Estimates, from a fitted model

Columns: ML-estimated band gap [eV]; ML-estimated average atomic volume [Å^3]; ML-estimated thermal conductivity [W/(m K)]
Cr1.94In0.06O3 3.2 9.7 11
AgGe2BSe4S2 2.3 23 0.70
GaAs0.07P0.93 2.2 20 35
TiHgS3 1.1 21 0.8
AlTe 2.1 29 7.9
Rb2GeRh4O9 1.6 13.3 3.5
Lu0.9Pr0.1PO4 8.4 11.8 6.3
Al3Se4 3.0 25 2.0
In2ZnSe3.9Te0.1 1.8 27 2.4
Fd-3m MnY2S4 2.6 24 3.2
CsI0.94Br0.06 6.0 47 0.9
Pnma LiCa0.7Ba0.3As 1.5 22 2.1
La6Ga32Se21 0.9 23 2.0
Ama2 SrCdSiS3.99O0.01 3.6 24 1.1
RbGdZnTe3 2.0 34 0.9
NaCu3O2 1.9 13.6 1.8
Cu2S4Si0.6Sn0.4Zn 2.2 18.9 1.9
Ni2SO4 3.6 11.1 4.5
Rb0.2Cs0.8Cl 7.9 36 0.66
Li0.1Na0.9Cu3Sn2O6 2.2 13.2 3.4
Ba8Ga1.9Fe0.1IrO14 0.9 16.8 1.6
Rb2Nd2Te0.03Ti2.97O10 3.4 13.6 1.6
CaSb2P2O11 4.3 12.9 3.5
P63/mmc Mo0.99Nb0.01S2 1.8 17.6 78